Estimates from a network trained on simulations for materials that may not exist

When the BaTi<sub>x</sub>Ge<sub>1−x</sub>O<sub>3</sub> (x = 0.5)/SrHfO<sub>3</sub> interface on a (001) BaSnO<sub>3</sub> substrate is calculated with an ML model of a dielectric-dependent hybrid+SOC (remark: this method failed a lab check), the electron barrier from the first layer into the second is 1.97 eV.
When the (001) facet of LaY<sub>2</sub>GaO<sub>6</sub> (space group P1) is calculated with ML-r2SCAN, the surface energy is 1.03 J/m2.
We ran ML-r2SCAN+rVV10 on a-Zr<sub>0.64</sub>Hf<sub>0.27</sub>Sc<sub>0.09</sub>O<sub>1.303</sub>N<sub>0.434</sub> (remark: a learned potential made the glass) and found that its Young's modulus is 150 GPa.
When CuGa2 on InAlAs2(110) is calculated with ML-r2SCAN with HSE06 band edges (remark: this method failed a lab check), the electron barrier is 0.65 eV.
When K<sub>2</sub>Hg<sub>3</sub>Te<sub>2</sub> (space group C2/m) is calculated with ML-r2SCAN, the electronic permittivity is 10.6.
We ran ML-HSE06 on Na<sub>8</sub>Be<sub>7</sub>CdP<sub>8</sub> (space group Pca2<sub>1</sub>) and found that its predicted band gap is 1.99 eV.
When a neutral vacant titanium site (Va<sub>Ti</sub>) in BTO (BaTiO<sub>3</sub>) (space group Pm-3m) (titanium chemical potential at its upper limit) is calculated with ML-r2SCAN, the formation energy is 14.06 eV.
When a-Ge<sub>32</sub>Te<sub>23</sub>Se<sub>45</sub> is calculated with ML-r2SCAN+rVV10 (remark: a learned potential made the glass), the Young's modulus is 18.0 GPa.
When a-(MgO)<sub>0.72</sub>(Al<sub>2</sub>O<sub>3</sub>)<sub>0.22</sub>(GeO<sub>2</sub>)<sub>0.061</sub> is calculated with ML-r2SCAN (remark: a learned potential made the glass), the static dielectric constant is 9.4.
We ran ML-r2SCAN with HSE06's shift on a-(WO<sub>3</sub>)<sub>0.824</sub>(La<sub>2</sub>O<sub>3</sub>)<sub>0.176</sub> (remark: a learned potential made the glass; this method failed a lab check) and found that its predicted Tauc gap is 4.36 eV.
When CaTb<sub>2</sub>Se<sub>4</sub> (space group P2/m) is calculated with ML-HSE06 (remark: 4f levels left out), the predicted band gap is 1.86 eV.
We ran ML-r2SCAN+rVV10 on a-Ba<sub>66</sub>As<sub>4</sub>S<sub>30</sub> (remark: a learned potential made the glass) and found that its formation energy is -1.30 eV/atom.
When Tl<sub>2</sub>NiF<sub>4</sub> (space group I4/mmm) is calculated with ML-r2SCAN+U and HSE06, the static dielectric constant is 18.2.
We ran ML-r2SCAN+rVV10 with HSE06 band edges on a lithium-for-mercury substitution (Li<sub>Hg</sub>) in MgHgZn<sub>2</sub>Se<sub>4</sub> (space group I-42m) (at the allowed chemical potentials that minimize its formation energy) (remark: further charges may be stable) and found that its formation energy with Fermi level in mid gap is 0.16 eV.
We ran ML-HSE06 on FrH<sub>4</sub>C<sub>2</sub>HO<sub>4</sub> (space group P2<sub>1</sub>/c) and found that its predicted band gap is 6.19 eV.
When a-(ZnO)<sub>0.432</sub>(GeO<sub>2</sub>)<sub>0.368</sub>(WO<sub>3</sub>)<sub>0.147</sub>(Ga<sub>2</sub>O<sub>3</sub>)<sub>0.053</sub> is calculated with ML-r2SCAN+rVV10 (remark: a learned potential made the glass), the Young's modulus is 68 GPa.